Estimated by a model fitted to DFT

ML-r²SCAN+rVV10 run on Imma BaAg2(112) on P63/mmc Tm(0001) finished: work of separation = 1.99 J/m²
ML-r²SCAN+rVV10 run on BaZrN2(001) covered by ThGe(100) (remark: this method failed a lab check: work of separation) finished: work of separation = 1.52 J/m²
ML-r²SCAN+rVV10 run on I4/mcm Hf2Ge(101) on I41/amd ZrSiO4(110) (remark: this method failed a lab check: work of separation) finished: work of separation = 1.34 J/m²
ML-r²SCAN+rVV10 run on Pd4S(110) covered by Bi4Se3(0001) finished: work of separation = 2.02 J/m²
ML-r²SCAN+rVV10 run on InGaO3(0001) covered by Pd2Si(0001) (remark: this method failed a lab check: work of separation) finished: work of separation = 1.77 J/m²
ML-r²SCAN+rVV10 run on ZnSe(100) covered by LaScO3(001) finished: work of separation = 0.93 J/m²
ML-r²SCAN+rVV10 run on Ta5B6(010) covered by Y2C(10-14) finished: work of separation = 3.33 J/m²
ML-r²SCAN+rVV10 run on RbHoO2(0001) covered by KCuO2(110) finished: work of separation = 0.65 J/m²
ML-r²SCAN+rVV10 run on perovskite CaSnO3(010) covered by CoAl2O4(100) finished: work of separation = 2.68 J/m²
ML-r²SCAN+rVV10 run on Fm-3m Au(111) on Fd-3m Si(110) (remark: this method failed a lab check: work of separation) finished: work of separation = 2.5 J/m²
ML-r²SCAN+rVV10 run on LaSb(100) covered by Ta2Se(001) finished: work of separation = 0.59 J/m²
ML-r²SCAN+rVV10 run on YPtSb(110) covered by NbRh3(110) (remark: this method failed a lab check: work of separation) finished: work of separation = 3.31 J/m²
ML-r²SCAN+rVV10 run on Ba3In2O6(001) covered by NbRh3(100) (remark: this method failed a lab check: work of separation) finished: work of separation = 1.85 J/m²
ML-r²SCAN+rVV10 run on Ni3Se2(01-12) covered by CrO2(100) finished: work of separation = 1.24 J/m²
ML-r²SCAN+rVV10 run on Pm-3m ScPt3(100) on P6/mmm ZrB2(11-20) finished: work of separation = 4.4 J/m²
ML-r²SCAN+rVV10 run on InSe(0001) [P63/mmc] covered by MnPt(001) (remark: this method failed a lab check: work of separation) finished: work of separation = 1.21 J/m²
ML-r²SCAN+rVV10 run on Ti6O(0001) covered by HfMo2(111) finished: work of separation = 5.89 J/m²
ML-r²SCAN+rVV10 run on Pmmn Cu3Al(001) on Fm-3m Au(110) finished: work of separation = 3.06 J/m²
ML-r²SCAN+rVV10 run on Pm-3m ScPt3(111) on P-6m2 TaN(10-10) finished: work of separation = 2.32 J/m²
ML-r²SCAN+rVV10 run on film of V(110) on LaOCl(001) (remark: this method failed a lab check: a work of adhesion's change between two substrates) finished: work of separation = 0.94 J/m²
ML-r²SCAN+rVV10 run on LuNiSb(100) covered by BaPd(010) (remark: this method failed a lab check: work of separation) finished: work of separation = 1.38 J/m²
ML-r²SCAN+rVV10 run on P-62m Pd2Si(11-21) on P63/mmc Nb2AlC(0001) finished: work of separation = 4.27 J/m²
ML-r²SCAN+rVV10 run on TbMg(100) covered by TiSb2(101) finished: work of separation = 2.56 J/m²
ML-r²SCAN+rVV10 run on LaRu2(110) covered by ZrB12(110) finished: work of separation = 4.86 J/m²